Neural-network predictions for real and hypothetical materials

a-Cu0.61Y0.24Al0.05Si0.1 / ML-r2SCAN meta-GGA (remark: a learned potential made the glass) / density 6.5 g/cm³
non-crystalline Zn0.88Sn0.12Ox / ML-r²SCAN+rVV10 (remark: a learned potential made the glass) / density 5.8 g/cm³
amorphous Pb56Ge27Te17 / ML-r²SCAN+rVV10 (remark: a learned potential made the glass) / density 7.5 g/cm³
a-Co0.65B0.07P0.28 / ML-r2SCAN meta-GGA (remark: a learned potential made the glass) / density 7.5 g/cm³
amorphous Sn75Nb25 oxide / ML-r²SCAN+rVV10 (remark: a learned potential made the glass) / density 6.0 g/cm³
amorphous In53Mg21Sn20W6 oxide / ML-r²SCAN+rVV10 (remark: a learned potential made the glass) / density 6.3 g/cm³
amorphous Ni68Hf23Pb9 oxide / ML-r²SCAN+rVV10 (remark: a learned potential made the glass) / density 7.5 g/cm³
amorphous Zr74Hf14Ge12 oxide / ML-r²SCAN+rVV10 (remark: a learned potential made the glass) / density 6.0 g/cm³
a-Co0.43Zr0.35B0.22 / ML-r2SCAN meta-GGA (remark: a learned potential made the glass) / density 7.3 g/cm³
non-crystalline In0.58Ge0.1Se0.32 / ML-r²SCAN+rVV10 (remark: a learned potential made the glass) / density 6.1 g/cm³
a-(Ta₂O₅)₀.₄₄₉(WO₃)₀.₂₉(GeO₂)₀.₂₆₁ / ML-r²SCAN+rVV10 (remark: a learned potential made the glass) / density 6.4 g/cm³
non-crystalline In0.35Ge0.21Se0.44 / ML-r²SCAN+rVV10 (remark: a learned potential made the glass) / density 5.6 g/cm³